Estimates for ideal, clean interfaces

Compound; Theory; Remark; Result
face-centered cubic Rh (111)/tetragonal Mo₅Ge₃ (100) junction; ML-estimated r2SCAN+rVV10; -; separation work 3.55 J m⁻²
cubic Pd₃Sn (110)/palmierite-type Ba₃V₂O₈ (011̄2) junction; ML-estimated r2SCAN+rVV10; this method failed a lab check: work of separation; separation work 0.94 J m⁻²
hexagonal ScB₂ (112̄0)/body-centered cubic V (100) junction; ML-estimated r2SCAN+rVV10; -; separation work 4.49 J m⁻²
Cu₃Au (111)/rock salt-structured LiF (110); ML-estimated r2SCAN+rVV10; this method failed a lab check: a work of adhesion's change between two substrates; ideal work of separation (W_sep) 0.54 J m⁻²
cubic Ca₃BiN (110)/hexagonal AlN (112̄0) junction; ML-estimated r2SCAN+rVV10; -; separation work 1.29 J m⁻²
Im-3m Li(100) on P63/mmc Tm(0001); ML-estimated r2SCAN+rVV10; -; separation work 1.46 J m⁻²
tetragonal Ta₅Ge₃ (110)/CaCu5-type YCo₅ (101̄0) junction; ML-estimated r2SCAN+rVV10; -; separation work 4.95 J m⁻²
cubic BaNbO₃ (100)/hexagonal Si₃N₄ (101̄0) junction; ML-estimated r2SCAN+rVV10; this method failed a lab check: work of separation; separation work 2.31 J m⁻²
cubic antiperovskite Ca₃PN (100)/tetragonal Ba₂ZrO₄ (001) junction; ML-estimated r2SCAN+rVV10; -; separation work 0.88 J m⁻²
cubic InAs (111)A/cubic PbSe (111) junction; ML-estimated r2SCAN+rVV10; -; separation work 0.68 J m⁻²
cubic PdCu₃ (110)/bcc Cr (110) junction; ML-estimated r2SCAN+rVV10; -; separation work 3.83 J m⁻²
trigonal CaI₂ (0001)/orthorhombic Y₃TaO₇ (110) junction; ML-estimated r2SCAN+rVV10; -; separation work 0.28 J m⁻²